Properties predicted by machine learning for materials that may not exist.

We ran ML-r2SCAN on Y₃Pd₈Ce (space group No. 139) and found that its spectral extent of optical hyperbolicity is 0.000 eV.
We ran ML-r2SCAN on Hf₁₀MgAl₆Co₆Ag (space group No. 71) and found that its Im ε_inter at ħω = 1 eV is 34.0.
When RbBaF3 (space group Pm-3m) is calculated with ML-r²SCAN shifted to the HSE06 gap, the direct optical absorption coefficient α at λ = 589 nm is 0.0 per μm.
We ran ML-r2SCAN on Te2Sr4Al3 (space group P1) and found that its lowest plasmon energy ħω_pl is 11.1 eV.